Compound, Symmetry, System, Theory, Remark, (0/-1) charge transition level above the VBM [eV]
Ca4LaO10B3, Cm, V_{O}, ML-DD-RSH-CAM, further charges may be stable, 7.08